Zr₂Y₆N [Pmma, No. 51] / ML-DFT-r2SCAN / solar absorptivity of the opaque material 45.0 %
AlWSi [Fdd2, No. 43] / ML-DFT-r2SCAN / solar absorptivity of the opaque material 55.4 %
Zn₂ThSi₂ [I4/mmm, No. 139] / ML-DFT-r2SCAN / solar absorptivity of the opaque material 37.9 %
Cr₂Zr [Cmcm, No. 63] / ML-DFT-r2SCAN / solar absorptivity of the opaque material 40.9 %
Ga₄MgLa [Immm, No. 71] / ML-DFT-r2SCAN / solar absorptivity of the opaque material 37.8 %
Ru₆Nb₇B₈ [Immm, No. 71] / ML-DFT-r2SCAN / solar absorptivity of the opaque material 40.2 %
Al₂Sr₆NF [P3̄m1, No. 164] / ML-DFT-r2SCAN / solar absorptivity of the opaque material 61.1 %
AlIn₂Mg [Fm3̄m, No. 225] / ML-DFT-r2SCAN / solar absorptivity of the opaque material 9.8 %